# A fitted model's guesses for possibly hypothetical materials (not first-principles results)

ML-r²SCAN with HSE06 band edges run on MoNi3 on top of CdSe(10-10) (remark: this method failed a lab check) finished: electron Schottky barrier = -0.12 eV
ML-r2SCAN run on ZrRhPdAl intermetallic (P63mc) finished: predicted band-gap energy = 0.00 eV